Machine-learning estimates for known or invented materials.

## (10-14)-oriented ScAgAl surface (P6<sub>3</sub>/mmc)
ML-r²SCAN results
work function φ: 3.75 eV

## amorphous SiO2/HfO2 with an oxide layer of 75% U and 25% Po
ML-r²SCAN results
remark: a learned potential made the glass; this method failed a lab check; the HfO2 is largely crystalline
gate threshold voltage shift: -0.518 V

## Nb<sub>3</sub>Cu<sub>2</sub>SiB<sub>2</sub> (P3m1)
ML-r²SCAN results
electron-phonon resistivity at 300 K: 44.0 μΩ·cm

## CuMgAuSiSn4 (I-4), (110) surface
ML-r2SCAN+rVV10 results
surface energy per unit area: 0.77 J m⁻²